{"formula": "tetragonal NbCs₂SBr₅", "sg": "I4mm, #107", "xc": "ML-r2SCAN+rVV10 shifted to the HSE06 gap", "index of refraction at 589 nm for light polarized perpendicular to the c-axis": 2.2}
{"formula": "trigonal CaZrMoO₆ (calcium zirconium molybdenum oxide)", "sg": "P-31c, #163", "xc": "ML-r2SCAN shifted to the HSE06 gap", "index of refraction at 589 nm for light polarized perpendicular to the c-axis": 2.3}
{"formula": "tetragonal Sr₂Cs₃Br₅Cl₂", "sg": "I4/mmm, #139", "xc": "ML-r2SCAN+rVV10 shifted to the HSE06 gap", "index of refraction at 589 nm for light polarized perpendicular to the c-axis": 1.7}
{"formula": "rhombohedral BiYO₃ (bismuth yttrium oxide)", "sg": "R3c, #161", "xc": "ML-r2SCAN+U shifted to the HSE06 gap", "index of refraction at 589 nm for light polarized perpendicular to the c-axis": 2.3}
{"formula": "FrAgGeF6", "sg": "P312", "xc": "ML-r2SCAN shifted to the HSE06 gap", "index of refraction at 589 nm for light polarized perpendicular to the c-axis": 1.4}
{"formula": "tetragonal InLiSiS₄", "sg": "I-4, #82", "xc": "ML-r2SCAN+rVV10 shifted to the HSE06 gap", "index of refraction at 589 nm for light polarized perpendicular to the c-axis": 2.3}
{"formula": "tetragonal GdPS₄", "sg": "I4₁/acd, #142", "xc": "ML-r2SCAN shifted to the HSE06 gap", "index of refraction at 589 nm for light polarized perpendicular to the c-axis": 2.4}
{"formula": "tetragonal Ag₅AlF₈ (silver aluminum fluoride)", "sg": "I-4, #82", "xc": "ML-r2SCAN shifted to the HSE06 gap", "index of refraction at 589 nm for light polarized perpendicular to the c-axis": 1.7}
{"formula": "tetragonal ordered ZnSe₀.₅S₀.₅", "sg": "I4₁/amd, #141", "xc": "ML-r2SCAN+rVV10 shifted to the HSE06 gap", "index of refraction at 589 nm for light polarized perpendicular to the c-axis": 2.9}
{"formula": "tetragonal BaAt₂", "sg": "P-4c2, #116", "xc": "ML-r2SCAN+rVV10 shifted to the HSE06 gap", "index of refraction at 589 nm for light polarized perpendicular to the c-axis": 2.2}
{"formula": "trigonal RbNaOsCl₆ (rubidium sodium osmium chloride)", "sg": "P312, #149", "xc": "ML-r2SCAN+rVV10 shifted to the HSE06 gap", "index of refraction at 589 nm for light polarized perpendicular to the c-axis": 1.8}
{"formula": "tetragonal LiGaS₂ (lithium gallium sulfide)", "sg": "I-42d, #122", "xc": "ML-r2SCAN+rVV10 shifted to the HSE06 gap", "index of refraction at 589 nm for light polarized perpendicular to the c-axis": 2.2}
{"formula": "tetragonal Fr₂CuPdF₆ (francium copper palladium fluoride)", "sg": "I4/mmm, #139", "xc": "ML-r2SCAN shifted to the HSE06 gap", "index of refraction at 589 nm for light polarized perpendicular to the c-axis": 1.8}
{"formula": "tetragonal BiGaRuO₆ (bismuth gallium ruthenium oxide)", "sg": "P4₂nm, #102", "xc": "ML-r2SCAN shifted to the HSE06 gap", "index of refraction at 589 nm for light polarized perpendicular to the c-axis": 2.9}
{"formula": "RbNpTe2", "sg": "I-42m", "xc": "ML-r2SCAN+rVV10 shifted to the HSE06 gap", "index of refraction at 589 nm for light polarized perpendicular to the c-axis": 3.0}
{"formula": "tetragonal RbCuO (rubidium copper oxide)", "sg": "I4/mmm, #139", "xc": "ML-r2SCAN shifted to the HSE06 gap+SOC", "index of refraction at 589 nm for light polarized perpendicular to the c-axis": 2.0}
{"formula": "rhombohedral MnK₂Sb₃O₁₂", "sg": "R-3m, #166", "xc": "ML-r2SCAN shifted to the HSE06 gap", "index of refraction at 589 nm for light polarized perpendicular to the c-axis": 2.1}
{"formula": "tetragonal Ca₆VS₈ (calcium vanadium sulfide)", "sg": "I4/mmm, #139", "xc": "ML-r2SCAN+U shifted to the HSE06 gap", "index of refraction at 589 nm for light polarized perpendicular to the c-axis": 2.5}
{"formula": "rhombohedral Gd₄Bi₂O₉ (gadolinium bismuth oxide)", "sg": "R3c, #161", "xc": "ML-r2SCAN shifted to the HSE06 gap+SOC", "index of refraction at 589 nm for light polarized perpendicular to the c-axis": 2.2}
{"formula": "tetragonal MgIn₂VF₆ (magnesium indium vanadium fluoride)", "sg": "I4/mmm, #139", "xc": "ML-r2SCAN+U shifted to the HSE06 gap", "index of refraction at 589 nm for light polarized perpendicular to the c-axis": 1.9}
{"formula": "trigonal MgCl₂ (magnesium chloride)", "sg": "P-3m1, #164", "xc": "ML-r2SCAN+rVV10 shifted to the HSE06 gap", "index of refraction at 589 nm for light polarized perpendicular to the c-axis": 1.7}
{"formula": "tetragonal TaPrNaRbO₅", "sg": "P4/nmm, #129", "xc": "ML-r2SCAN shifted to the HSE06 gap", "index of refraction at 589 nm for light polarized perpendicular to the c-axis": 1.9}
{"formula": "rhombohedral K₄CdCl₆ (potassium cadmium chloride)", "sg": "R-3c, #167", "xc": "ML-r2SCAN+rVV10 shifted to the HSE06 gap", "index of refraction at 589 nm for light polarized perpendicular to the c-axis": 1.7}
{"formula": "AuAlVH6", "sg": "P312", "xc": "ML-r2SCAN+U shifted to the HSE06 gap", "index of refraction at 589 nm for light polarized perpendicular to the c-axis": 2.9}
{"formula": "trigonal BiPbAsO₆", "sg": "P-31c, #163", "xc": "ML-r2SCAN shifted to the HSE06 gap", "index of refraction at 589 nm for light polarized perpendicular to the c-axis": 2.5}
{"formula": "trigonal Ba₂Sb₂O₅", "sg": "P-3m1, #164", "xc": "ML-r2SCAN+rVV10 shifted to the HSE06 gap", "index of refraction at 589 nm for light polarized perpendicular to the c-axis": 2.3}
{"formula": "CsKZn2As2", "sg": "P-3m1", "xc": "ML-r2SCAN+rVV10 shifted to the HSE06 gap", "index of refraction at 589 nm for light polarized perpendicular to the c-axis": 3.5}
{"formula": "rhombohedral Np₄NiO₆ (neptunium nickel oxide)", "sg": "R-3c, #167", "xc": "ML-r2SCAN+U shifted to the HSE06 gap", "index of refraction at 589 nm for light polarized perpendicular to the c-axis": 3.4}
{"formula": "BaCd2Sb2", "sg": "P-3m1", "xc": "ML-r2SCAN+rVV10 shifted to the HSE06 gap", "index of refraction at 589 nm for light polarized perpendicular to the c-axis": 4.5}
{"formula": "tetragonal CeThS₄ (cerium thorium sulfide)", "sg": "P4/mmm, #123", "xc": "ML-r2SCAN+rVV10 shifted to the HSE06 gap", "index of refraction at 589 nm for light polarized perpendicular to the c-axis": 3.9}
{"formula": "In3GaO6", "sg": "R-3", "xc": "ML-r2SCAN shifted to the HSE06 gap", "index of refraction at 589 nm for light polarized perpendicular to the c-axis": 2.0}
{"formula": "tetragonal Rb₃BeF₅ (rubidium beryllium fluoride)", "sg": "I4/mcm, #140", "xc": "ML-r2SCAN shifted to the HSE06 gap", "index of refraction at 589 nm for light polarized perpendicular to the c-axis": 1.4}